Estimates, from a fitted model

# ML-estimated lattice parameter a [nm]; ML-estimated Debye temperature [K]; ML-estimated shear modulus [GPa]; ML-estimated energy of formation [eV atom⁻¹]
CuTiSr0.25Sn0.75S4 (Fd-3m): 1.09, 313, 31.9, -1.0
TiC0.8649N0.0961 (Fm-3m): 0.493, 919, 197, -1.0
BaInPO (P4/nmm): 0.441, 275, 31.8, -1.6
Ba9Ni2Se6 (P-62m): 0.79, 175, 16.4, -1.6
In2TlAgS4 (I-42d): 0.68, 185, 14.7, -0.57
KNbWS6 (Fd-3m): 0.96, 182, 11.1, -0.9
TbCeSi (P4/nmm): 0.432, 233, 32.3, -0.68
LiNaMoO4 (P31c): 0.87, 394, 24.8, -2.2
Co8.56Ni0.44S8 (Fm-3m): 0.80, 430, 59, -0.50
Ti6RuBi2 (P-62m): 0.76, 281, 52, -0.37
Cd2STe0.25Se0.75 (I-42d): 0.588, 192, 17.1, -0.72
Ba2CoO3Cl (P4/nmm): 0.413, 277, 32.5, -2.5
Mg2SnGeAs4 (I-4): 0.597, 283, 26.1, -0.35
SrMg2FeF8 (P-3m1): 0.577, 446, 35.6, -3.6
Mg0.97Cd0.03O (Fm-3m): 0.416, 880, 121, -3.1
Sr2Ga2SiH2O8 (I-4): 0.87, 416, 39.1, -2.6
aluminum monobromide (P42/ncm): 0.567, 209, 11.7, -0.9
CsLaTi3O8 (R-3): 0.555, 428, 55, -3.3
Cr2LaTe3 (P-3m1): 0.552, 212, 25.1, -0.9
Na4TeZr3O11 (P-3c1): 0.77, 531, 65, -2.8
Ca3La3Al5O15 (P63mc): 0.455, 609, 100, -3.6
CaTbTeO (P4/nmm): 0.412, 235, 33.0, -2.6
AlNi2Zn (Fm-3m): 0.522, 394, 59, -0.47
BeSn2As4Zn (I-42m): 0.567, 316, 38.4, -0.23
Y2Zr0.63Ce1.37O7 (Fd-3m): 0.89, 484, 76, -3.9
Ti0.876Zn0.05Fe1.864Mo0.21 (P63/mmc): 0.528, 478, 84, -0.23
NdAsPd (P63/mmc): 0.428, 258, 42.5, -1.3
NdRuVO (P4/nmm): 0.421, 305, 56, -1.5
La3NbSb5 (P63/mcm): 0.97, 229, 36.0, -1.1
KAgBr3 (I4/mmm): 0.78, 132, 6.6, -1.0
NaNi2F5 (P42/nbc): 0.613, 446, 35.5, -2.4
Rb1.44Mn0.46Ti7.54O16 (I4/m): 1.07, 524, 61, -3.2